# Properties predicted by machine learning for possibly hypothetical materials (not first-principles results)

We ran ML-r2SCAN meta-GGA on Ga-doped hcp-Co at 700 K and found that its free energy of solute segregation to grain boundaries is -0.17 eV.

When C$_{15}$H$_{14}$N$_{2}$OSe (P$\bar{1}$, triclinic) is calculated with ML-r2SCAN meta-GGA, the optical dielectric constant calculated with r2SCAN is 3.22.

When trigonal GeO$_{2}$(10$\bar{1}$0) with an ErNiSb(100) overlayer is calculated with ML-r²SCAN+rVV10 with HSE06 band edges (remark: 4f levels left out), the valence-band edge of the film above that of the substrate is 4.51 eV.

We ran ML-RPBE on the post-perovskite calcium iridate(130) surface and found that its RPBE-calculated hydrogen adsorption energy ΔE_H* is -0.72 eV.

When the (0001) surface of BeZnOSe (P63mc) is calculated with ML-r2SCAN meta-GGA, the ionization potential (IP) is 5.85 eV.

When the (111) facet of Tc-Ni compound TcNi$_{3}$ (Pm$\bar{3}$m, cubic) is calculated with ML-r2SCAN meta-GGA, the H adsorption energy (r2SCAN) is -0.72 eV.

We ran ML-r²SCAN+rVV10 on Fm-3m PbS(111) on Pm-3m SrSiO3(100) (remark: this method failed a lab check) and found that its work of separation per unit area is 0.57 J m-2.

When MgCuAgGeTe$_{4}$ (I$\bar{4}$, tetragonal) is calculated with ML-r2SCAN meta-GGA, the bulk modulus B$_{0}$ is 46.5 GPa.